ML estimates for known or invented materials

At the ML-r²SCAN level, a (112) slab of Pd2NiGa (I4/mmm) shows an adsorption energy of OH by r2SCAN of -0.13 eV.
At the ML-r2SCAN+rVV10 level, CaAl2Te4 (R-3m) shows an energy of formation of -0.88 eV/atom.
At the ML-HSE06 level, F on O's site in CdSnO3 (R3c) (remark: further charges may be stable) shows a transition level above valence band (+1/0) of 2.56 eV.
At the ML-r²SCAN level, the Al2O3–Nb3Tl interface (remark: a learned potential made the glass; this method failed a lab check) shows an effective work function of 4.02 eV.
According to ML-r²SCAN, In2Ga2Pd4Pt3 (Pmn21) has a plasma frequency of 4.16 eV.
At the ML-r2SCAN with HSE06 band edges level, a Zn-for-Mg substitution (Zn(Mg)) in Mg5(BO3)3F (Pnma) (at the chemical potential limit most favorable to the defect) (remark: further charges may be stable) shows a formation energy with Fermi level in mid gap of 0.31 eV.
At the ML-r2SCAN+rVV10 level, HgZr2I4 (P21) shows a predicted band gap of 0.36 eV.
At the ML-r2SCAN+rVV10 level, ZnH6Ga5O4 (P2/c) shows a shear modulus of 14.1 GPa.
According to ML-r²SCAN, Cs2Ag3Bi4NO12 (P-1) (T/K = 300) has an isotopically pure lattice thermal conductivity of 0.73 W/(m K).
According to ML-HSE06 + SOC, AlAs0.9375P0.0625/ZnSe on GaAs(110) (remark: this method failed a lab check) has a hole barrier from the first layer into the second of 0.51 eV.
At the ML-r2SCAN+D4 level, a (10-12) slab of Ra2P (P-3m1) shows a work function of 2.16 eV.
According to ML-r2SCAN+rVV10, Ba4BiNS (I4mm) (T/K = 300) has an isotopically pure lattice thermal conductivity of 0.91 W/(m K).